Calculated results with some random noise added

[approximate r²SCAN] GaAs (gallium arsenide) [F-43m], Ru_i diffusion, zinc-blende, neutral, unpaired electrons: 2 (remark: The search reached its limit of time before it had tried every likely hop, so a lower path is likelier than usual): 3D migration barrier = 1.18 eV
[approximate HSE06] ZnO (zinc oxide) [P63mc], Zr_i diffusion, wurtzite, +4 charge state (remark: In r2SCAN another form that isn't compact lies up to 0.4 eV below the one that the barrier counts from): 2D migration barrier in the (0 0 1) plane = 1.55 eV
[approximate r²SCAN] GaP (gallium phosphide) [F-43m], interstitial vanadium diffusion, zinc-blende, neutral, unpaired electrons: 5: 3D migration barrier = 1.11 eV
[approximate r²SCAN] ZnTe (zinc telluride) [F-43m], Cu–vacancy pair moving on the Zn sublattice, zinc-blende, -3 charge state (remark: The guest and the vacancy have formal charges of one sign, so they may repel, and be kept together only by the definition): 3D migration barrier = 1.6 eV
[approximate r²SCAN] CoSi2 (cobalt disilicide) [Fm-3m], Zr–vacancy pair moving on the Co sublattice, fluorite-type: 3D migration barrier = 2.61 eV
[approximate HSE06] InGaZnO4 (IGZO) [P2/m], Br_i diffusion, ordered crystalline, -1 charge state (remark: r2SCAN's barrier changed by -0.40 eV from the smaller supercell to the larger, so it may not be converged in the cell's size; In r2SCAN another form that isn't compact lies up to 0.2 eV below the one that the barrier counts from): migration barrier along [0 1 0] = 1.39 eV
[approximate r²SCAN] SiC (silicon carbide) [P63mc], Hf_i diffusion, 4H, +4 charge state: 2D migration barrier in the (0 0 1) plane = 2.74 eV
[approximate HSE06] In2O3 [Ia-3], C migration by the interstitial mechanism, bixbyite, charge +4: 3D migration barrier = 1.97 eV
[approximate r²SCAN] C [Fd-3m], Co migration by the interstitial mechanism, diamond-cubic, charge +1, unpaired electrons: 2: 3D migration barrier = 1.31 eV
[approximate r²SCAN] GaN (gallium nitride) [P63mc], Br_i diffusion, wurtzite, +1 charge state (remark: In r2SCAN a form with the displaced host atom further from the guest, or the host further rearranged, lies up to 0.2 eV below the lowest compact form): 2D migration barrier in the (0 0 1) plane = 1.03 eV
[approximate r²SCAN] Ir (iridium) [Fm-3m], Cu–vacancy pair moving on the Ir sublattice, fcc: 3D migration barrier = 2.45 eV
[approximate r²SCAN] HfO2 (hafnium oxide) [P21/c], S_i diffusion, monoclinic, -2 charge state (remark: r2SCAN's barrier changed by +0.62 eV from the smaller supercell to the larger, so it may not be converged in the cell's size; The r2SCAN search in 240 sites also met a path whose top is at only about 1.2 eV): 2D migration barrier in the (1 0 0) plane = 1.36 eV
[approximate r²SCAN] Y3Al5O12 (YAG) [Ia-3d], interstitial vanadium diffusion, garnet, +2 charge state, unpaired electrons: 3: 3D migration barrier = 1.27 eV
[approximate r²SCAN] HfZrO4 (HZO) [Pc], Co_i diffusion, ordered ferroelectric, +3 charge state (remark: At the highest saddle the closed shell isn't the lowest electronic state; If the spin changes on the way, to 2 unpaired electrons, the barrier in r2SCAN in the smaller cell could be as low as 3.18 eV; If the spin changes on the way, to 4 unpaired electrons, the barrier in r2SCAN could be as low as 2.86 eV; If the spin changes on the way, to 4 unpaired electrons, the barrier in HSE06 could be as low as 2.88 eV): migration barrier along [1 0 0] = 3.72 eV
[approximate r²SCAN] La2O3 (lanthanum oxide) [P-3m1], interstitial vanadium diffusion, hexagonal, +5 charge state (remark: The lowest form's or the saddle's largest moves, in the smaller cell and then in HSE06, add up to over 0.8 Å, so HSE06's value is less sure): 2D migration barrier in the (0 0 1) plane = 1.27 eV
[approximate HSE06] Al2O3 (alumina) [C2/m], Si_i diffusion, θ-phase, +4 charge state (remark: In r2SCAN a form with the displaced host atom further from the guest, or the host further rearranged, lies up to 0.2 eV below the lowest compact form): migration barrier along [0 1 0] = 1.49 eV